Machine-learning estimates, not calculations

When the Cd_Ga-Mn_i pair in zinc-blende GaAs is calculated with ML-HSE06, the binding energy of the complex formed via Cd_Ga(-1) + Mn_i(+2) → Cd_Ga–Mn_i(+1) is 0.83 eV.
When interstitially diffusing Te [+1] in BAs (zinc-blende) is calculated with ML-predicted HSE06, the migration barrier is 1.9 eV.
We ran ML-predicted HSE06 on the Y-on-Zr substitution directly beside a vacancy left by a missing Zr atom in HfZrO4 (Pc) (an ordered alloy) and found that its binding energy (positive if they attract) (Y_Zr(0) + v_Zr(0) → Y_Zr–v_Zr(0)) is 0.87 eV.
We ran ML-estimated HSE06 on S on O's site next to Sc on Hf's site in HfO2 (Pca21) and found that its pair binding energy (S_O(0) + Sc_Hf(-1) → S_O–Sc_Hf(-1)) is 0.22 eV.
We ran estimated r2SCAN on the Ga_O–V_O complex [-1] in ZnO (wurtzite) and found that its diffusion barrier is 2.61 eV.
When C on interstitial sites in the -2 charge state in GaP (F-43m) (zinc-blende) is calculated with ML-predicted HSE06, the hopping barrier for long-range diffusion is 1.18 eV.
We ran estimated HSE06 on the Mg_Ga substitutional defect adjacent to the Y-on-Ga substitution in wurtzite GaN and found that its energy lowering upon pairing, Mg_Ga(-1) + Y_Ga(0) → Mg_Ga–Y_Ga(-1) is 0.01 eV.
When a complex of an As_O substitution and an extra, interstitial Li atom in bixbyite In2O3 (Ia-3) is calculated with surrogate HSE06 (remark: shallow levels aren't counted), the transition level above valence band (+4/+2) is 1.24 eV.
We ran ML-r2SCAN on interstitial He atoms in bcc Nb and found that its migration barrier is 0.11 eV.
When one As atom in place of a host Si atom next to one Si atom in place of a host N atom in beta-Si3N4 is calculated with ML-predicted HSE06, the binding energy (attraction positive) for As_Si(-1) + Si_N(-1) → As_Si–Si_N(-2) is 2.62 eV.
We ran ML-estimated HSE06 on interstitial Fe next to interstitial Na in diamond cubic Si (Fd-3m) and found that its charge-neutral pair binding energy is 0.15 eV.
We ran ML-HSE06 on Al on Ga's site next to Nb on Ga's site in β-Ga2O3 and found that its binding energy (positive if they attract) (Al_Ga(0) + Nb_Ga(+1) → Al_Ga–Nb_Ga(+1)) is 0.02 eV.
We ran ML-estimated HSE06 on a complex of a K interstitial and an O interstitial in alpha-Al2O3 and found that its binding energy of the neutral pair is 4.43 eV.
When a Cu_i interstitial beside As on the O site in rutile GeO2 (P42/mnm) is calculated with estimated HSE06, the energy gain upon As_O(0) + Cu_i(+1) → As_O–Cu_i(+1) is 0.96 eV.
When substitutional titanium on the tungsten sublattice paired with a Mn_i interstitial in 2H-WS2 (P63/mmc) is calculated with ML-estimated HSE06 (remark: shallow levels aren't counted), the transition level below conduction band (+1/0) is 1.47 eV.
We ran ML-HSE06 on a complex of Y at a La site and Zn at a La site in hexagonal La2O3 (P-3m1) and found that its binding energy (positive if they attract) (Y_La(0) + Zn_La(0) → Y_La–Zn_La(0)) is 0.15 eV.
When Ag on the Ge sublattice with Sn on the Ge sublattice as its nearest neighbour in zinc-blende SiGe (an ordered alloy) is calculated with surrogate HSE06 (remark: shallow levels aren't counted), the depth of the +1/0 level below the CBM is 1.09 eV.
We ran ML-r2SCAN on Au_int(+1) in AlAs (zinc-blende) and found that its activation energy for migration is 0.46 eV.
We ran ML-predicted HSE06 on one C atom in place of a host O atom as a nearest neighbour of the Li_i defect in wurtzite BeO (P63mc) (remark: shallow levels aren't counted) and found that its +5/+4 level relative to the VBM is 0.3 eV.
We ran ML-estimated HSE06 on a nearest-neighbor pair of a Fe interstitial and a missing Si atom in hafnon, HfSiO4 and found that its complex binding energy for total charge -3 is 3.78 eV.
We ran ML-predicted HSE06 on the Ca-on-La substitution in the first coordination shell of substitutional Ba on the La site in rhombohedral LaAlO3 (R-3c) (remark: shallow levels aren't counted) and found that its transition level below conduction band (0/-2) is 4.71 eV.
When Ga replacing a Si atom next to Sn on the C site in 4H-SiC (P63mc) is calculated with ML-HSE06 (remark: shallow levels aren't counted), the (0/-1) level measured from the valence band maximum is 1.6 eV.
When substitutional Sc on the Zr site and an extra C atom between lattice sites on neighbouring sites in monoclinic ZrO2 is calculated with surrogate HSE06, the energy gain upon Sc_Zr(-1) + C_i(-2) → Sc_Zr–C_i(-3) is -0.24 eV.
We ran ML-HSE06 on the -2 state of Cr_C with a neighbouring V_C in diamond and found that its activation energy for migration is 7.42 eV.